# Output of a DFT surrogate for materials that may not exist

a Ge/In0.3125Al0.6875As0.875Sb0.125 heterostructure, pseudomorphic on GaAs(001) was studied in ML-HSE06+SOC (remark: this method failed a lab check), where its electron barrier from the first layer into the second equals 0.11 eV.
Within ML-HSE06+SOC, a ZnSe/In0.125Al0.875As0.625P0.375 heterostructure, pseudomorphic on GaAs(110) (remark: this method failed a lab check) is found to have an electron barrier from the first layer into the second of 0.10 eV.
Within ML-r²SCAN, a neutral O vacancy in Ca3Al2Pb3O12 (space group Ia-3d) (O-rich) is found to have a formation energy of 2.33 eV.
amorphous As59La41 oxide was studied in ML-r²SCAN (remark: a learned potential made the glass), where its formation energy equals -2.62 eV/atom.